Surrogate-model predictions

ML-HSE06 run on 4H-SiC, nickel at a silicon site next to silicon in place of one carbon atom finished: complex binding energy with E_F at the conduction band's bottom = 0.47 eV
estimated HSE06 run on silicon, As in place of one Si atom next to Pd in place of one Si atom finished: binding energy (positive if they attract) (As_Si(+1) + Pd_Si(0) → As_Si–Pd_Si(+1)) = 0.46 eV
surrogate HSE06 run on hexagonal La2O3 (P-3m1), V_La-Ni_i complex finished: energy lowering upon pairing, v_La(-3) + Ni_i(0) → v_La–Ni_i(-3) = 1.2 eV
ML-predicted HSE06 run on quartz (SiO2) (P3221), substitutional Sc on the Si site and substitutional Al on the Si site on neighbouring sites finished: binding energy (attraction positive) for Al_Si(-1) + Sc_Si(-1) → Al_Si–Sc_Si(-2) = -1.26 eV